Estimates, from a fitted model

# ML-estimated characteristic Debye temperature [K]; ML-estimated ΔH_f [eV/atom]
K4Bi2O5, 210 -1.50
Sc2.4Hf0.6C4, 620 -0.59
KCu2As2, 250 -0.32
NdAu2Cu9, 270 -0.17
Ni3P2 (I41/acd, no. 142), 410 -0.53
CaCu3Hf4O12 (Im-3, no. 204), 490 -2.89
CaAl9Ni2, 460 -0.36
NaTi2GdPd5Bi4, 180 -0.58
Nd5Al2S6, 290 -2.01
Ga2Pd, 250 -0.51
Ca5Bi3, 200 -0.94
DyCu4Au, 270 -0.32
Ta5Ti, 250 -0.01
LuB2Pd3, 330 -0.59
Cs7Ag2I9, 110 -1.51
MgCaH4Cl4O10, 310 -0.84
SrAl9Ni2, 440 -0.36
Li3FeO2, 550 -1.77
Sr0.2Eu0.8PdGa3, 260 -0.70
Tb3Re7, 230 -0.19
MnGaPd2, 250 -0.58
LiCdAs, 300 -0.55
Ga6Ge3Rh5, 330 -0.56
LaGa4Co, 330 -0.51